{"compound": "amorphous Zn35Ga34In31 oxide", "method": "ML-r2SCAN+rVV10", "remark": "a learned potential made the glass", "Young's modulus [GPa]": 102}
{"compound": "TiNi/In2AsP(001) interface", "method": "ML-r2SCAN with HSE06 band edges", "remark": "this method failed a lab check", "electron barrier [eV]": -0.12}
{"compound": "a-Y0.71Si0.29O0.66N0.66", "method": "ML-r2SCAN+rVV10", "remark": "a learned potential made the glass", "formation energy [eV/atom]": -2.60}
{"compound": "monoclinic Ba4EuP3O12", "space_group": "No. 12", "method": "ML-HSE", "predicted band gap [eV]": 2.41}
{"compound": "LiZrPdIn", "space_group": "F-43m", "system": "temperature: 300", "method": "ML-r²SCAN", "mean lattice thermal conductivity with one isotope of each element at 300 K by the Boltzmann equation in r2SCAN [W/(m K)]": 10.6}
{"compound": "junction between SiGe (28.125% Ge) and In0.125Ga0.875As0.875Sb0.125, strained to Ge (001)", "method": "ML-HSE06 + SOC", "remark": "this method failed a lab check", "electron barrier from the first layer into the second [eV]": 0.34}
{"compound": "Sr(111) on B-ended MgB2(10−14) (aluminium diboride structure)", "method": "ML-r2SCAN+rVV10", "remark": "this method failed a lab check", "work of separation [J/m²]": 1.74}
{"compound": "monoclinic Na2Cu2ThS4", "space_group": "No. 12", "system": "neutral S vacancy, at the S-rich extreme", "method": "ML-r²SCAN", "formation energy [eV]": 3.68}
{"compound": "amorphous As17Ga6Se34Te43", "method": "ML-r2SCAN+D3", "remark": "a learned potential made the glass", "formation energy [eV/atom]": -0.01}
{"compound": "K2Ni(NO3)4", "space_group": "Cc", "system": "at 300 K", "method": "ML-r2SCAN+U", "isotopically pure lattice thermal conductivity [W/(m K)]": 0.69}
{"compound": "Sr2La2O5", "space_group": "P21/m", "system": "Sr on La's site", "method": "ML-r2SCAN with HSE06 band edges", "remark": "further charges may be stable", "transition level above valence band (+1/0) [eV]": 0.48}
{"compound": "Co88Mn12 metallic glass (at.%)", "method": "ML-r²SCAN", "remark": "a learned potential made the glass", "formation energy [eV/atom]": 0.09}
{"compound": "amorphous Si78W11H11 at 2.243 g/cm³", "method": "ML-r2SCAN+rVV10", "remark": "a learned potential made the glass", "Young's modulus [GPa]": 114}
{"compound": "rhombohedral NbCrC2", "space_group": "No. 166", "method": "ML-r2SCAN, quasi-harmonic to first order", "mean linear thermal expansion at 300 K by r2SCAN [10⁻⁶/K]": 6.0}
{"compound": "rhombohedral AlF3", "space_group": "No. 167", "system": "Al-site Be", "method": "ML-r2SCAN with HSE06 band edges", "remark": "further charges may be stable", "transition level above valence band (0/-1) [eV]": 3.69}
{"compound": "(100)-oriented monoclinic Sr2MoSF2 surface", "space_group": "No. 4", "system": "from the bulk band edges", "method": "ML-HSE", "ionization energy [eV]": 3.12}
{"compound": "triclinic C16H22Cl2O5", "space_group": "No. 1", "method": "ML-r2SCAN+rVV10", "hole mass [m_e]": 15.0}
{"compound": "(0001)-oriented rhombohedral BiSb3Te3 surface", "space_group": "No. 166", "method": "ML-RPBE", "adsorption energy of N by RPBE [eV]": 2.22}
{"compound": "monoclinic Bi2CuSbO6", "space_group": "No. 14", "system": "O-site N, in the growth regime where the defect forms most readily", "method": "ML-r2SCAN with HSE06 band edges", "remark": "further charges may be stable", "formation energy with Fermi level in mid gap [eV]": 2.29}
{"compound": "a-Ta0.8Zr0.2O2.4/ML MoS2 gate stack", "method": "ML-r2SCAN with hybrid band edges", "remark": "a learned potential made the glass; this method failed a lab check", "electron barrier [eV]": 1.21}
{"compound": "orthorhombic PbAsO3", "space_group": "No. 19", "system": "neutral As vacancy, at the As-rich extreme", "method": "ML-r²SCAN", "formation energy [eV]": 5.08}
{"compound": "MgMn8Cr6Si6B8", "space_group": "P6/mmm", "method": "ML-r²SCAN", "bulk modulus [GPa]": 184}
{"compound": "a-Si0.9B0.1O1.95/Si gate stack", "method": "ML-r2SCAN with hybrid band edges", "remark": "a learned potential made the glass; this method failed a lab check", "electron barrier [eV]": 3.24}
{"compound": "(001)-oriented orthorhombic BiScSe surface", "space_group": "No. 62", "method": "ML-RPBE", "adsorption energy of N by RPBE [eV]": 0.61}
{"compound": "alphaII-VO(PO4)", "system": "vanadium-site Ru, in the growth regime where the defect forms most readily", "method": "ML-r2SCAN+rVV10 with HSE06 band edges", "remark": "further charges may be stable", "formation energy with Fermi level in mid gap [eV]": 1.10}
{"compound": "amorphous Sb45Mg40Ta15 oxynitride with 22% N", "method": "an ML model of a learned potential", "density [g/cm³]": 5.20}
{"compound": "triclinic Hf11N12", "space_group": "No. 2", "method": "ML-r²SCAN", "phonon-limited resistivity at 300 K [μΩ cm]": 28.1}
{"compound": "junction between In0.5Al0.5As0.875P0.125 and In0.125Al0.125Ga0.75As, strained to InP (110)", "method": "ML-HSE06 + SOC", "remark": "this method failed a lab check", "hole barrier from the first layer into the second [eV]": -0.35}
{"compound": "tetragonal CaRuGe", "space_group": "No. 129", "method": "ML-r²SCAN", "phonon-limited resistivity at 300 K [μΩ cm]": 46.2}
{"compound": "a-Si0.89Zr0.11O0.96N0.69", "method": "ML-r2SCAN+rVV10", "remark": "a learned potential made the glass", "density [g/cm³]": 2.98}
{"compound": "amorphous Ge40Si11Sb7Se35Te7", "method": "ML-HSE", "remark": "a learned potential made the glass", "predicted gap without tail states [eV]": 1.62}
{"compound": "Sn(100) on MgF2(110) (rutile structure)", "method": "ML-r2SCAN+rVV10 with HSE06 band edges", "electron barrier [eV]": 2.65}